* film of Fm$\bar{3}$m Al(100) on Cmc2$_1$ Al$_4$CO$_4$(110): ML-r2SCAN+rVV10 (remark: this method failed a lab check) work of separation 0.92 J/m²
* Al [P6$_3$/mmc, no. 194], dilute Mo dopant: ML-r²SCAN heat of solution from its element -0.71 eV
* Pna21 ZnSiN2(010) on I-43d Bi4Si3O12(100): ML-r2SCAN+rVV10 with HSE06 band edges valence offset (film less substrate) 0.57 eV
* Ca$_3$Si$_8$P$_{14}$ [P2$_1$/c, no. 14], selenium substitutional on phosphorus: ML-r2SCAN with HSE06 band edges (remark: further charges may be stable) transition level above valence band (+1/0) 1.13 eV
* NbBa$_2$N$_3$ [Cmce, no. 64], vanadium substitutional on niobium: ML-HSE06 (remark: further charges may be stable) transition level above valence band (+1/0) 0.12 eV
* V$_2$O$_5$ [Pnma, no. 62], molybdenum substitutional on vanadium: an ML model of the study of a defect (r2SCAN+rVV10, against HSE06's band edges) (remark: further charges may be stable) defect's formation energy in mid-gap, under the growth that favours it -0.82 eV
* Ta$_3$Rb$_2$KB$_6$O$_{18}$ [Pna2$_1$, no. 33]: ML-r²SCAN shear modulus 32.7 GPa
* SrSe [Fm$\bar{3}$m, no. 225], migration of the strontium vacancy, ion charge: 2, path: the easiest: ML-r2SCAN+rVV10 on a learned potential's paths migration barrier 1.86 eV
* Fm$\bar{3}$m K$_2$S(111) on top of Pm$\bar{3}$m SrTiO$_3$(110): ML-r2SCAN+rVV10 with HSE06 band edges valence offset (film less substrate) 2.26 eV
* NaSbO$_4$H$_2$ [P$\bar{1}$, no. 2]: ML-r2SCAN+rVV10 mean electron mass 0.46 electron masses
* amorphous W95O5 at 2.285 g/cm³: ML-r2SCAN+rVV10 (remark: a learned potential made the glass) formation energy 0.47 eV/atom
* CdLa2Se4 [I-4]: ML-r²SCAN mean lattice thermal conductivity with one isotope of each element at 300 K by the Boltzmann equation in r2SCAN 1.14 W/(m K)
* Cu$_2$NOF$_5$ [Cc, no. 9]: ML-r2SCAN+rVV10 (remark: without LO-TO splitting) top optical phonon 1851 cm⁻¹
* Pt5InMn [P4/mmm]: ML-PBEsol predicted band gap 0.00 eV
* Ga$_9$Ir$_3$Pr$_2$ [Cm, no. 8], (33$\bar{1}$) slab: ML-r²SCAN work function 3.85 eV
* Pd$_3$Ti$_4$ZrO$_{16}$ [Pc, no. 7]: ML-r²SCAN bulk modulus 192 GPa
* PbZrO3/LaAl0.25Lu0.75O3 on BaSnO3(001): an ML model of a dielectric-dependent hybrid + SOC (remark: this method failed a lab check) electron barrier from the first layer into the second 2.64 eV
* Mg$_7$Hf [P$\bar{6}$m2, no. 187], (11$\bar{2}$0) slab: ML-r²SCAN surface energy 0.87 J/m²
* Bi$_4$Ti$_6$Zr [R$\bar{3}$m, no. 166], (02$\bar{2}$1) slab: ML-r²SCAN adsorption energy of H by r2SCAN -1.20 eV
* amorphous Zr76S18In6 oxide: ML-r2SCAN+rVV10 (remark: a learned potential made the glass) formation energy -3.26 eV/atom
* monolayer α-In$_2$Se$_3$ (tetrahedral In down) on a MoSi$_2$(110) electrode: ML-r2SCAN+rVV10 with HSE06 band edges (remark: this method failed a lab check) electron barrier 0.15 eV
* La$_3$SbS$_6$ [Cmc2$_1$, no. 36], tellurium substitutional on antimony: ML-r2SCAN+rVV10 with HSE06 band edges (remark: further charges may be stable) transition level above valence band (0/-1) 0.97 eV
* CaTi0.5Ge0.5O3/AgNbO3 on LSAT(001): an ML model of a dielectric-dependent hybrid + SOC (remark: this method failed a lab check) electron barrier from the first layer into the second -1.74 eV
* amorphous Si-Ta-Mg-O-N (cation ratio Si:Ta:Mg = 54:34:12, N/(N+O) = 0.18): an ML model of a learned potential density 4.41 g/cm³
* film of R$\bar{3}$m NaHoS$_2$(0001) on Fm$\bar{3}$m TbN(100): ML-r2SCAN+rVV10 (remark: this method failed a lab check) work of separation 0.53 J/m²
* Zn$_2$RuZr$_6$ [P$\bar{6}$2m, no. 189]: ML-PBEsol + SOC resistivity at 300 K 113 μΩ cm
* Ba2Al2GeRu9C4 [Pc]: ML-r²SCAN plasma frequency 2.55 eV
* NiAl(110) on ZnO(10−10) (wurtzite structure): ML-r2SCAN+rVV10 with HSE06 band edges electron barrier -0.05 eV
* PuCs$_5$ClF$_8$ [C2/m, no. 12]: ML-r2SCAN+rVV10 mean electron mass 48 electron masses
* ZrBi$_2$CaS$_6$ [C2/m, no. 12], nitrogen substitutional on sulfur: ML-r2SCAN with HSE06 band edges (remark: further charges may be stable) transition level above valence band (0/-1) 0.17 eV
* Cd2SnSiP4 [I-4], P vacancy: ML-DD-RSH-CAM (remark: further charges may be stable) transition level above valence band (0/-1) 1.23 eV
* GaSb/MgS0.25Te0.75 on GaSb(001): ML-HSE06 + SOC (remark: this method failed a lab check) electron barrier from the first layer into the second 0.61 eV